Predictions of a model fitted to DFT for materials that may not exist (not calculations)

Formula & Functional & Remark & Mass density (ρ) [g cm⁻³] \\
\hline
a-Al0.58Ge0.25Zr0.17O1.71 & ML-r²SCAN+rVV10 & a learned potential made the glass & 4.01 \\